Estimated by a model fitted to DFT

When F at an interstitial site next to a Se-on-O substitution (F_i–Se_O) in monoclinic HfO2 (P21/c) is calculated with ML-DFT-HSE06, the binding energy E_b (E_F at midgap, energy released on pairing) is 0.52 eV.

When Ga on P's site next to Mg on In's site in zinc-blende InP (F-43m) is calculated with ML-predicted DFT-HSE06, the binding energy E_b ((Ga_P–Mg_In)³⁺ formed from Ga_P⁴⁺ + Mg_In⁻, energy released on pairing) is 1.7 eV.

We ran surrogate DFT-HSE06 on Li at an interstitial site next to H at an interstitial site (Li_i–H_i) in wurtzite ZnO (P63mc) and found that its binding energy E_b ((H_i–Li_i)²⁺ formed from H_i⁺ + Li_i⁺, energy released on pairing) is -0.34 eV.

We ran estimated DFT-HSE06 on Na on Ti's site next to Na on Ti's site in anatase TiO2 (I41/amd) and found that its binding energy E_b ((Na_Ti–Na_Ti)⁺ formed from Na_Ti⁰ + Na_Ti⁺, energy released on pairing) is 0.91 eV.

We ran ML-DFT-HSE06 on O on N's site next to interstitial Cl in wurtzite GaN (P63mc) and found that its binding energy E_b ((O_N–Cl_i)⁰ formed from O_N⁺ + Cl_i⁻, energy released on pairing) is 1.3 eV.

When a native Zr interstitial next to a Re-on-Zr substitution (Zr_i–Re_Zr) in HfZrO4 (Pc) (atomically ordered alloy) is calculated with ML-estimated DFT-HSE06, the binding energy E_b ((Re_Zr–Zr_i)⁴⁺ formed from Re_Zr⁺ + Zr_i³⁺, energy released on pairing) is 0.54 eV.

When a Sc-on-Si substitution next to a Ru-on-C substitution (Sc_Si–Ru_C) in 4H-SiC is calculated with estimated DFT-HSE06, the binding energy E_b ((Ru_C–Sc_Si)²⁻ formed from Ru_C⁻ + Sc_Si⁻, energy released on pairing) is 0.26 eV.

When a Na-on-Si substitution next to a N-on-O substitution (Na_Si–N_O) in hafnon (HfSiO4) is calculated with ML-predicted DFT-HSE06, the binding energy E_b ((N_O–Na_Si)⁰ formed from N_O⁰ + Na_Si⁰, energy released on pairing) is 3.17 eV.

When a Hf-on-Sn substitution next to a Be-on-Sn substitution (Hf_Sn–Be_Sn) in romarchite (SnO) is calculated with ML-estimated DFT-HSE06, the binding energy E_b ((Be_Sn–Hf_Sn)⁰ formed from Be_Sn⁰ + Hf_Sn⁰, energy released on pairing) is 0.15 eV.

We ran ML-predicted DFT-HSE06 on vanadium at an interstitial site next to a substitutional Bi dopant in diamond-cubic Ge (Fd-3m) and found that its binding energy E_b (neutral pair from neutral constituents, energy released on pairing) is 0.39 eV.

When Mn at an interstitial site next to a Be-on-Al substitution (Mn_i–Be_Al) in alpha-Al2O3 is calculated with ML-estimated DFT-HSE06, the binding energy E_b ((Be_Al–Mn_i)²⁺ formed from Be_Al⁻ + Mn_i³⁺, energy released on pairing) is 2.62 eV.

When In on Si's site next to La on Zr's site in ZrSiO4 (I41/amd) is calculated with ML-estimated DFT-HSE06, the binding energy E_b ((In_Si–La_Zr)²⁻ formed from In_Si⁻ + La_Zr⁻, energy released on pairing) is -0.37 eV.